| crystal | symmetry | method | result |
|---|---|---|---|
| Cu5TaO6 | #2 | ML-hybrid DFT (HSE06) | high-frequency dielectric constant 5.31 |
| Ba2Ag2Te3 | #12 | ML-hybrid DFT (HSE06) | high-frequency dielectric constant 7.03 |
| Ac3Y2Ga5F30 | #1 | ML-hybrid DFT (HSE06) | high-frequency dielectric constant 2.18 |
| AgMgIn2V3O12 | C2/c | ML-r2SCANh | high-frequency dielectric constant 3.88 |
| CaSiO3 (monocalcium silicate) | #14 | ML-DFT (r2SCAN) | high-frequency dielectric constant 2.73 |
| RbLi2Y3P6S18 | #13 | ML-hybrid DFT (HSE06) | high-frequency dielectric constant 4.53 |
| Bi2MnGaO6 | P1 | ML-hybrid DFT (HSE06) | high-frequency dielectric constant 5.62 |
| BaSn3S4 | #8 | ML-DFT (r2SCAN) | electronic part of the relative permittivity at the r²SCAN level 9.1 |